Estimates for ideal, clean interfaces

According to ML-estimated r2SCAN+rVV10, a film of hexagonal ruthenium(10-11) on tetragonal pentaniobium trisilicide (100) has a work of separation W_sep of 5.09 J m-2.
According to ML-estimated r2SCAN+rVV10, a film of cementite-type Cr3C(001) on tetragonal manganese dioxide (101) (remark: this method failed a lab check: work of separation) has a work of separation W_sep of 4.31 J m-2.
According to ML-estimated r2SCAN+rVV10, a film of monoclinic Ba3P14(010) on rock-salt sodium iodide (100) has a work of separation W_sep of 0.2 J m-2.
At the ML-estimated r2SCAN+rVV10 level, a film of fluorite thorium dioxide (110) on tetragonal copper aluminum disulfide (101) shows a work of separation W_sep of 1.14 J m-2.
At the ML-estimated r2SCAN+rVV10 level, a film of cubic TiPtGe(110) on skutterudite iridium triarsenide (110) shows a work of separation W_sep of 2.9 J m-2.
At the ML-estimated r2SCAN+rVV10 level, a film of tetragonal Nb3B2(100) on cubic niobium carbide (100) shows a work of separation W_sep of 4.17 J m-2.
According to ML-estimated r2SCAN+rVV10, a film of tetragonal Nb3B2(110) on fluorite-type mercuric fluoride (110) (remark: this method failed a lab check: work of separation) has a work of separation W_sep of 4.89 J m-2.
At the ML-estimated r2SCAN+rVV10 level, a film of orthorhombic Ag3Sn(100) on cubic SrHg(110) shows a work of separation W_sep of 1.52 J m-2.
At the ML-estimated r2SCAN+rVV10 level, a film of cubic potassium tantalate (110) on orthorhombic antiperovskite Sr3SiO(100) shows a work of separation W_sep of 1.13 J m-2.
At the ML-estimated r2SCAN+rVV10 level, Pa-3 SrN2O6(110) on I-42m Cu2HgGeS4(110) shows a work of separation W_sep of 0.33 J m-2.
At the ML-estimated r2SCAN+rVV10 level, a cerium(111) coating on titanium disilicide (001) (C54 type) (remark: this method has passed no lab check, and failed one on pairs that react) shows a work of separation W_sep of 2.75 J m-2.
According to ML-estimated r2SCAN+rVV10, Pm-3m NbO(110) on Fddd Sc2S3(001) (remark: this method failed a lab check: work of separation) has a work of separation W_sep of 1.59 J m-2.
At the ML-estimated r2SCAN+rVV10 level, a film of hexagonal tantalum diboride (10-11) on orthorhombic Nb5B6(010) shows a work of separation W_sep of 3.98 J m-2.
At the ML-estimated r2SCAN+rVV10 level, a film of tetragonal Hf3Ge2(111) on 4H silicon carbide (10-10) (remark: this method failed a lab check: work of separation) shows a work of separation W_sep of 3.38 J m-2.
At the ML-estimated r2SCAN+rVV10 level, I4/mmm In(101) on Pnma IrGe(001) shows a work of separation W_sep of 1.89 J m-2.
According to ML-estimated r2SCAN+rVV10, a film of trigonal MgO2H2(0001) on cubic gallium arsenide (111)B has a work of separation W_sep of 0.66 J m-2.
According to ML-estimated r2SCAN+rVV10, a film of foordite tin niobate (100) on rhombohedral manganese titanate (01-12) has a work of separation W_sep of 0.7 J m-2.
According to ML-estimated r2SCAN+rVV10, a film of α-Pa(110) on hexagonal chromium aluminum carbide (10-10) has a work of separation W_sep of 3.7 J m-2.
At the ML-estimated r2SCAN+rVV10 level, a film of tetragonal potassium tetrachloroplatinate (001) on hexagonal cadmium sulfide (10-10) shows a work of separation W_sep of 0.28 J m-2.
At the ML-estimated r2SCAN+rVV10 level, Im-3m Nb(110) on F-43m AlP(110) (remark: this method failed a lab check: work of separation) shows a work of separation W_sep of 2.71 J m-2.
At the ML-estimated r2SCAN+rVV10 level, a film of monoclinic zirconium triselenide (001) on c-BN(110) shows a work of separation W_sep of 0.28 J m-2.
At the ML-estimated r2SCAN+rVV10 level, Ima2 Sr2In2O5(100) on Pnma LaAsTe(101) shows a work of separation W_sep of 1.38 J m-2.
At the ML-estimated r2SCAN+rVV10 level, a film of rhombohedral Ba2PCl(10-14) on titanium dioxide (100) (P4_2/mnm) shows a work of separation W_sep of 0.87 J m-2.
According to ML-estimated r2SCAN+rVV10, a film of orthorhombic SrNbO3(010) on hexagonal lanthanum fluoride selenide (10-10) (remark: this method failed a lab check: work of separation) has a work of separation W_sep of 1.25 J m-2.